# Neural-network predictions for materials that may not exist (not calculations)

At the ML-HSE06 hybrid DFT level, Na2MgIrO4 [#82] shows an estimated band gap of 1.91 eV.
According to ML-r2SCAN meta-GGA, PbZr2O6 [#60] has a shear modulus μ of 62 GPa.
According to ML-r²SCAN+rVV10, amorphous SiCN:H (16 at.% Si, 48 at.% C, 22 at.% N and 14 at.% H, density 2.721 g/cm³) (remark: a learned potential made the glass) has a Young's modulus of 269 GPa.
At the ML-r2SCAN meta-GGA level, Mo3Ga on SiGe(001) shows an interfacial energy γ of 1.27 J/m^2.
At the ML model of the study of a defect (r²SCAN, against HSE06's band edges) level, interstitial S in FeGeSi30 [P1] (remark: further charges may be stable) shows a ΔHf of the defect at EF = E_VBM + Eg/2 in its most favorable growth limit of 2.15 eV.
At the ML-r²SCAN+rVV10 with HSE06 band edges level, hexagonal LaSeF(0001) on trigonal SrZn2As2(10-11) shows a valence band offset Ev(LaSeF) − Ev(SrZn2As2) of -1.66 eV.
According to ML-HSE06 with spin–orbit coupling, the In0.75Ga0.25As0.8125Sb0.1875/In0.375Ga0.625As0.3125Sb0.6875 interface, strained to Al0.1875Ga0.8125Sb (001) (remark: this method failed a lab check) has a conduction band offset Ec(In0.375Ga0.625As0.3125Sb0.6875) − Ec(In0.75Ga0.25As0.8125Sb0.1875) of 0.42 eV.
According to ML-r2SCAN meta-GGA, Sr4Ti3O10 [#42] has a high-frequency relative permittivity of 4.91.
According to ML-r2SCAN meta-GGA, largely disordered Ir3La on a-Al2O3, interfacial oxygen 7 nm⁻² (remark: a learned potential made the glass) has an unrelaxed interfacial separation energy per unit area of 2.65 J/m^2.
At the ML-r2SCAN meta-GGA level, Rb2Ca(SeO3)2 [#166] shows a total (electronic + ionic) dielectric constant of 7.7.
At the ML-HSE06 hybrid DFT level, the (103) surface plane of RaVRe2O7 [#87] (from the bulk band edges) shows an ionization potential (IP) of 4.93 eV.
At the ML-r2SCAN meta-GGA level, magnesium indium oxide (MgIn2O4) [#227] (temperature: 300) shows an average LTC at 300 K excluding isotope scattering, from r2SCAN Boltzmann transport calculations of 24.3 W/m-K.